Rough figures, taken from calculations and perturbed at random.

If approximate r2SCAN (VASP, relaxed, spin orbit: False) is used for substitutional In on Si site 3 of plane 2, with 4 Si nearest neighbors, in sample 21 of an amorphous Ti0.50Si0.50 contact to Si, the resulting E_seg (bulk → site) is -0.52 eV.
The segregation energy from bulk In0.5Ga0.5As for C substituting for As at the In0.5Al0.5As/In0.5Ga0.5As(001) heterointerface (0.72 x 10^14 cm^-2), according to approximate r²SCAN, is about -0.3 eV.
For a system consisting of a β-Al0.25Ga1.75O3/β-Al0.75Ga1.25O3 heterostructure (substrate: β-Al0.25Ga1.75O3(010)), the approximate dielectric-dependent hybrid with spin–orbit coupling ΔE_c (β-Al0.75Ga1.25O3 relative to β-Al0.25Ga1.75O3) is about 0.45 eV.
Note on a complex of a chlorine dopant on an oxygen site and a magnesium dopant on an aluminum site in corundum (Al2O3): lowest total energy found for defects 4.16 Å apart minus that of the nearest pair in the 0 charge state with approximate r²SCAN is about 0.38 eV.
In the approximate HSE description of a zinc divacancy in ZnTe (remark: the host may rearrange around v_Zn–v_Zn(0); v_Zn–v_Zn can rearrange into a lower defect), the association energy for neutral pair from neutral constituents (positive if bound) is 1.31 eV.
Question: For Ga on Al's site next to Hf on Al's site in α-Al2O3 (R-3c), what is the (+/−) transition level below the conduction band in approximate HSE? Answer: about 2.23 eV.
Approximate r2SCAN (Ansatz, on a learned potential's structure, mesh ang: 32) segregation energy normalised per defect for the Σ5(210) grain boundary of Cu doped interstitially with S at site 1: about -0.8 eV.
For the association energy for (N_O–Y_Zr)[+] from N_O[2+] + Y_Zr[−] (positive if bound) for a complex of a nitrogen dopant on an oxygen site and an yttrium dopant on a zirconium site in baddeleyite (ZrO2), the approximate HSE value is 0.6 eV.
For the phosphorus dopant occupying germanium site 4, surrounded by 2 Ti, 3 Ge and 1 Si, in the film of an a-Ti0.33(Si,Ge)0.67-on-Si0.5Ge0.5 contact (sample 4), we find the approximate HSE06 with spin–orbit coupling ΔΦ_Bn to be -0.04 eV.
For a complex of a magnesium dopant on a hafnium site and a vacancy on the oxygen sublattice in ferroelectric orthorhombic HfO2, the (2−/4−) transition level above the valence band at the approximate HSE level of theory is about 6.03 eV.
If you need the association energy for neutral pair from neutral constituents (positive if bound) for a complex of a boron dopant on a magnesium site and a boron dopant on a magnesium site in MgO, approximate HSE gives about 4.76 eV.
The approximate r²SCAN result for the Gibbs energy of GB segregation of the Co impurity in Ta at T = 750 K is -1.34 eV.
At the approximate r²SCAN level, the association energy for (B_Si–Mg_Si)[2+] from B_Si[+] + Mg_Si[+] (positive if bound) for B on Si's site next to Mg on Si's site in α-quartz SiO2 (P3221) (remark: the host may rearrange around B_Si–Mg_Si(+2); the host may rearrange around Mg_Si(+1); a lower state of Mg_Si(+1) may be missing) is about 1.18 eV.
This section concerns diffusion of aluminum-site germanium via aluminum vacancies in θ-Al2O3 (2- charge state), whose migration energy barrier along the [0 1 0] direction in approximate HSE is about 3.37 eV.
For reference, the approximate HSE association energy for neutral pair from neutral constituents (positive if bound) for a complex of arsenic at a substitutional site and interstitial oxygen in Si is about -0.12 eV.
Here the segregation energy from bulk GaAs for H as an interstitial at the interface of In0.5Ga0.5P on GaAs(001) (1.56×10¹⁴ per cm²) is given by approximate HSE as about -0.21 eV.
In this work, the Schottky barrier Φ_n for RbYS2(10-11) with a Zr(10-10) overlayer (remark: this method failed a lab check: a barrier's change between two metals on one substrate) at the approximate r2SCAN+rVV10 with HSE06 band edges level is 0.23 eV.
